Q: What does ML-r²SCAN+rVV10 give for C24H20AlCl4P (space group I-4)?
A: The average electron effective mass is 5.2 m0.

Q: What does ML-r2SCAN give for sodium silver gallium oxide (NaAg7Ga8O16) (space group C2/m, #12)?
A: The average electron effective mass is 0.39 m0.